# Learned estimates of DFT results for possibly hypothetical materials

According to ML-r2SCAN+rVV10, the TiTe₂–1L BiOCl interface has a Wad (unrelaxed) of 0.22 J m-2. According to ML-r2SCAN+rVV10, the NbS₂–1L BiOCl interface has a Wad (unrelaxed) of 0.22 J m-2. According to ML-r2SCAN+rVV10, the Ir(100)–1L MoSi₂N₄ interface has a Wad (unrelaxed) of 0.54 J m-2. According to ML-r2SCAN+rVV10, the Au(100)–1L PtTe₂ interface has a Wad (unrelaxed) of 1.06 J m-2. According to ML-r2SCAN+rVV10, the CoSi₂(110)–1L MoSSe (Se side down) interface has a Wad (unrelaxed) of 0.59 J m-2. At the ML-r2SCAN+rVV10 level, the Mg(10-10)–1L α-In₂Se₃ (tetrahedral In down) interface shows a Wad (unrelaxed) of 1.10 J m-2. According to ML-r2SCAN+rVV10, the RuO₂(110)–1L α-In₂Se₃ (octahedral In down) interface has a Wad (unrelaxed) of 0.48 J m-2. At the ML-r2SCAN+rVV10 level, monolayer MoSSe (Se side down) on Ta2Se shows a Wad (unrelaxed) of 0.34 J m-2. At the ML-r2SCAN+rVV10 level, the PtTe–1L Bi₂Se₃ interface shows a Wad (unrelaxed) of 0.31 J m-2. At the ML-r2SCAN+rVV10 level, the Ir(111)–1L SnSe interface shows a Wad (unrelaxed) of 1.81 J m-2. According to ML-r2SCAN+rVV10, the Rh(110)–1L PdS₂ interface has a Wad (unrelaxed) of 2.54 J m-2. According to ML-r2SCAN+rVV10, the CoSi₂(111)–1L BiOCl interface has a Wad (unrelaxed) of 0.26 J m-2. At the ML-r2SCAN+rVV10 level, the Pt(111)–1L phosphorene interface shows a Wad (unrelaxed) of 2.96 J m-2. According to ML-r2SCAN+rVV10, the CoSi₂(110)–1L MoSSe (S side down) interface has a Wad (unrelaxed) of 0.80 J m-2. According to ML-r2SCAN+rVV10, the PdAl₂(111)–1L MoSSe (S side down) interface has a Wad (unrelaxed) of 0.77 J m-2. According to ML-r2SCAN+rVV10, the Cu(100)–1L BiOBr interface has a Wad (unrelaxed) of 0.50 J m-2. According to ML-r2SCAN+rVV10, monolayer PdSe2 on Ag(100) has a Wad (unrelaxed) of 1.00 J m-2. At the ML-r2SCAN+rVV10 level, the Re(10-10)–1L HfS₂ interface shows a Wad (unrelaxed) of 2.18 J m-2. According to ML-r2SCAN+rVV10, the Cu₃Au(111)–1L SnO interface has a Wad (unrelaxed) of 1.19 J m-2. At the ML-r2SCAN+rVV10 level, monolayer SnO on NbS2 shows a Wad (unrelaxed) of 0.30 J m-2. According to ML-r2SCAN+rVV10, the Cr(110)–1L MoS₂ interface has a Wad (unrelaxed) of 2.08 J m-2. At the ML-r2SCAN+rVV10 level, monolayer α-In2Se3 (tetrahedral In down) on W(111) shows a Wad (unrelaxed) of 4.83 J m-2. At the ML-r2SCAN+rVV10 level, the Al(110)–1L HfSe₂ interface shows a Wad (unrelaxed) of 0.64 J m-2. At the ML-r2SCAN+rVV10 level, the Au(110)–1L GaSe interface shows a Wad (unrelaxed) of 0.59 J m-2.